# Predictions of a model fitted to DFT for possibly hypothetical materials

Calculations on the Ge/In₀.₄₃₇₅Ga₀.₅₆₂₅As₀.₈₁₂₅P₀.₁₈₇₅ heterojunction on Ge(001) with ML-HSE06+SOC (remark: this method failed a lab check) yield a hole barrier from Ge into In₀.₄₃₇₅Ga₀.₅₆₂₅As₀.₈₁₂₅P₀.₁₈₇₅ of 0.5 eV.

With ML-r²SCAN, we obtain for tetragonal Ni5 Sc4 Y1 (P4/mmm) an intraband plasma frequency of 5.5 eV.